Machine-learning estimates, not calculations

- orthorhombic Sc₂S₃(001) with a cubic ScPdSb(110) overlayer: surrogate r2SCAN+rVV10 ideal work of separation 1.1 J/m2
- orthorhombic RuP₂(001) with a tetragonal Nb₅Si₃(101) overlayer: surrogate r2SCAN+rVV10 (remark: this method failed a lab check: work of separation) ideal work of separation 4.1 J/m2
- Pm-3m SrHg(100) on Cmce KO(111): surrogate r2SCAN+rVV10 (remark: this method failed a lab check: work of separation) ideal work of separation 0.4 J/m2
- anti-ThCr2Si2-type La₂BiO₂(101) with a tetragonal WSi₂(101) overlayer: surrogate r2SCAN+rVV10 ideal work of separation 1.5 J/m2
- face-centered cubic Al(100) with a hexagonal Tb(101̄1) overlayer: surrogate r2SCAN+rVV10 ideal work of separation 2.5 J/m2
- hexagonal CdS(101̄0) with a bcc Cs(100) overlayer: surrogate r2SCAN+rVV10 (remark: this method failed a lab check: work of separation) ideal work of separation 0.6 J/m2
- orthorhombic Sr₂Ta₂O₇(010) with a cubic Mo₃Ga(110) overlayer: surrogate r2SCAN+rVV10 (remark: this method failed a lab check: work of separation) ideal work of separation 1.7 J/m2
- cubic CaO(100) with a cubic TmMg(100) overlayer: surrogate r2SCAN+rVV10 (remark: this method failed a lab check: work of separation) ideal work of separation 1 J/m2
- orthorhombic Ir₂Si(001) with a hexagonal LiPd(101̄0) overlayer: surrogate r2SCAN+rVV10 ideal work of separation 3.9 J/m2
- hexagonal Sc₂O₂S(0001) with a cubic K₂PdCl₆(111) overlayer: surrogate r2SCAN+rVV10 ideal work of separation 0.5 J/m2
- I4/mmm In(001) on I4/mmm Bi2O2Se(112): surrogate r2SCAN+rVV10 (remark: this method failed a lab check: work of separation) ideal work of separation 0.8 J/m2
- Pnma Nd2S3(101) on F-43m GaAs(110): surrogate r2SCAN+rVV10 ideal work of separation 0.5 J/m2
- P42/mnm RuO2(100) on P63/mmc GaSe(0001): surrogate r2SCAN+rVV10 (remark: this method failed a lab check: work of separation) ideal work of separation 0.4 J/m2
- MAX-phase Ti₂GaN(101̄0) with a hexagonal AuSn(101̄1) overlayer: surrogate r2SCAN+rVV10 ideal work of separation 1.6 J/m2
- tetragonal Ir₃Si(110) with a cubic MgAg(110) overlayer: surrogate r2SCAN+rVV10 ideal work of separation 3.8 J/m2
- cubic InP(100) with a tetragonal TiAl₃(001) overlayer: surrogate r2SCAN+rVV10 (remark: this method failed a lab check: work of separation) ideal work of separation 2.8 J/m2
- Sb(0001)/graphite-structured C(0001) stack: surrogate r2SCAN+rVV10 (remark: this method failed its lab check) ideal work of separation 0.3 J/m2
- cubic pyrochlore Ca₂Nb₂O₇(110) with a Chevrel-phase Mo₃Te₄(101̄1) overlayer: surrogate r2SCAN+rVV10 (remark: this method failed a lab check: work of separation) ideal work of separation 0.4 J/m2
- P63/mmc Ru(10-11) on I4/mmm ZrAl3(101): surrogate r2SCAN+rVV10 ideal work of separation 4.4 J/m2
- Ga(010)/diamond-structured C(111) stack: surrogate r2SCAN+rVV10 (remark: this method failed its lab check) ideal work of separation 1.1 J/m2
- orthorhombic CoB(110) with a cubic RuAl(100) overlayer: surrogate r2SCAN+rVV10 ideal work of separation 5.7 J/m2
- cubic AgBr(111) with an orthorhombic TiSi(210) overlayer: surrogate r2SCAN+rVV10 (remark: this method failed a lab check: work of separation) ideal work of separation 1 J/m2
- hexagonal MgB₂(101̄1) with a hexagonal V₂AlC(0001) overlayer: surrogate r2SCAN+rVV10 ideal work of separation 4.1 J/m2
- Fm-3m HfC(100) on Pnma GeS(100): surrogate r2SCAN+rVV10 (remark: this method failed a lab check: work of separation) ideal work of separation 0.8 J/m2